Estimates, from a fitted model

# ML-estimated bulk modulus [GPa]; ML-estimated hardness [GPa]; ML-estimated atomic volume [Å³]; ML-estimated Young's modulus [GPa]; ML-estimated linear thermal expansion coefficient [10⁻⁶/K]
SmErO3 = 153 7.4 14.2 190 8.9
SrZrF6 = 40.7 2.6 16.0 57 7.5
LuMgGa = 69 4.0 21 120 14.2
Zr-Pd compound ZrPd₂ = 151 3.2 16.8 110 11.7
Fe(TaO3)3 = 199 10 11.6 240 4.3
HPO₂(SeO₃) = 32.3 3.5 12.0 55 23.3
Ni7B3 = 243 13 8.9 250 11.7
Pd3Te2Pt = 134 2.7 17.9 80 13.5
rhodium boride (Rh₂₄B₁₃₆) = 229 24 7.9 330 6.9
Ag(FeAs3)4 = 115 7.3 16.8 200 11.1
Sr₃V₆O₆N₈ = 77 6.2 13.3 110 10.8
Er2Ge2S7 = 53 3.2 23 65 8.4
Mn-Sn compound MnSn = 62 3.4 18.7 110 18.6
HgSe₀.₂₂S₀.₇₈ = 57 0.56 26 41 7.0
Ta6I11 = 20.0 1.4 33 30 22.3
MgSr2BiO6 = 124 7.6 13.3 160 10.9
zinc cobalt oxide (Zn₀.₁₂Co₂.₈₈O₄) = 226 13 9.3 210 9.0
TlNi = 95 3.6 18.1 120 15.2
Zr₅SiC₂ = 148 11 16.8 240 7.9
Na0.54Ca0.46Mg0.58Ti0.42Si2O6 = 109 9 11.6 150 7.4
AsRu₂ = 219 6.9 14.1 200 9.9
CaFe₂As₁.₅P₀.₅ = 66 4.1 16.5 80 15.6
GdBBr = 44.9 4.2 21 70 15.1
Na3Mn2BOF8 = 57 2.1 12.5 59 20.7
YH₉C₃ = 22.9 1.9 9.2 35 20.7
O₄Si₃ = 67 14 12.7 130 8.5
Ce₂CuTi₄Nb₂O₁₈ = 155 7.8 11.9 180 6.8
BiPbSbO₆ = 121 5.4 14.3 130 6.5
ZnCuPCl = 53 2.5 19.0 59 15.1
silver hydride (AgH) = 55 1.1 11.3 52 25.3
cerium carbide (CeC) = 88 6.7 18.9 100 9.1
RbFeAsF = 37.5 2.4 21 54 22.5